Estimates, from a fitted model

The ML-estimated photoelectric threshold of Cs3As2I9 is roughly 4.60 electron volts.